These calculated values have been blurred a little, so none is exact

Task: estimate the approximate HSE06 hybrid DFT result for an O dopant on a N site adjacent to a N interstitial in GaN (remark: O_N–N_i(-2) has rearranged away from the named sites).
Answer: transition level above valence band (0/-2) 2.44 eV

Task: estimate the approximate HSE06 hybrid DFT result for an Y dopant on a Hf site adjacent to the O vacancy in monoclinic HfO2 in P2_1/c, monoclinic.
Answer: transition level above valence band (+1/0) 3.88 eV